Crystal  Space group  Case  Theory  Remark  Result
tetragonal Na2YNpO6  P42/nmc, no. 137  vacancy on the Np sublattice, defect formation energy minimized over growth conditions  ML-r2SCAN with HSE06 band edges  further charges may be stable  E_f(q = +2, EF = E_VBM) 4.50 eV
monoclinic LaMg11Ag  C2/m, no. 12  -  ML-r²SCAN  -  mean acoustic wave velocity 3.65 km s⁻¹